Estimated by a model fitted to DFT

Formula  Method  Remark  Work of separation [J m⁻²]
P4/mmm FePt(001) on Fd-3m HfMo2(111)  ML-r2SCAN+rVV10  -  5.22
TiB2 (0001)/AlB2-type YSi2 (10-11) interface  ML-r2SCAN+rVV10  -  3.8
Al (100)/CaBr2 (100) interface  ML-r2SCAN+rVV10  this method failed a lab check: work of separation  0.18
Pm-3m CuAu3(100) on Pm-3m TbMg(100)  ML-r2SCAN+rVV10  -  3.37